Estimates for ideal, clean interfaces

β-W (100) on top of fluorite thorium dioxide (111) by surrogate r2SCAN+rVV10 (remark: this method failed a lab check: work of separation) => ideal work of separation 2.03 J/m^2
anti-ThCr2Si2-type Gd2BiO2 (001) on top of tetragonal zirconium trialuminide (001) by surrogate r2SCAN+rVV10 => ideal work of separation 2.62 J/m^2